ML-r²SCAN with HSE06 band edges predicts that PdCu3 on CdSe(10-10) (remark: this method failed a lab check) has a Schottky barrier Φ_n of 0.03 eV. ML-r²SCAN with HSE06 band edges predicts that the germanium(001)/titanium carbide interface (remark: this method failed a lab check) has a Schottky barrier Φ_n of 0.43 eV. ML-r²SCAN with HSE06 band edges gives the gallium nitride (0001)/TaRu interface (remark: this method failed a lab check) a Schottky barrier Φ_n of 0.80 eV. ML-r²SCAN with HSE06 band edges gives the aluminum arsenide (001)/yttrium dodecaboride interface (remark: this method failed a lab check) a Schottky barrier Φ_n of 0.68 eV. ML-r²SCAN with HSE06 band edges gives Mo5Si3 on GaN(000-1) (remark: this method failed a lab check) a Schottky barrier Φ_n of 0.42 eV. ML-r²SCAN with HSE06 band edges predicts that the SiGe(001)/Sc2Pt interface (remark: this method failed a lab check) has a Schottky barrier Φ_n of 0.30 eV. ML-r²SCAN with HSE06 band edges predicts that Zr2Co on Ge(001) (remark: this method failed a lab check) has a Schottky barrier Φ_n of 0.42 eV. ML-r²SCAN with HSE06 band edges predicts that the germanium(110)/Ca5Ge3 interface (remark: this method failed a lab check) has a Schottky barrier Φ_n of 0.65 eV. ML-r²SCAN with HSE06 band edges predicts that the zinc oxide (000-1)/yttrium arsenide interface (remark: this method failed a lab check) has a Schottky barrier Φ_n of 0.32 eV. ML-r²SCAN with HSE06 band edges gives the 3C-SiC(001)/ZrRu2 interface (remark: this method failed a lab check) a Schottky barrier Φ_n of 0.51 eV. ML-r²SCAN with HSE06 band edges predicts that the 4H-SiC(0001)/Ru2B3 interface (remark: this method failed a lab check) has a Schottky barrier Φ_n of 1.36 eV. ML-r²SCAN with HSE06 band edges gives the beryllium telluride (001)/AuCu3 interface (remark: this method failed a lab check) a Schottky barrier Φ_n of 1.88 eV. ML-r²SCAN with HSE06 band edges predicts that the 4H-SiC(000-1)/potassium interface (remark: this method failed a lab check) has a Schottky barrier Φ_n of 3.13 eV. ML-r²SCAN with HSE06 band edges gives the c-BN(110)/TaRu interface (remark: this method failed a lab check) a Schottky barrier Φ_n of 3.09 eV. ML-r²SCAN with HSE06 band edges gives the silicon(111)/Ti3Sb interface, with Mg segregation (remark: this method failed a lab check) a Schottky barrier Φ_n of 0.27 eV. ML-r²SCAN with HSE06 band edges predicts that the SiGe(001)/VNi2Ga interface (remark: this method failed a lab check) has a Schottky barrier Φ_n of 0.60 eV.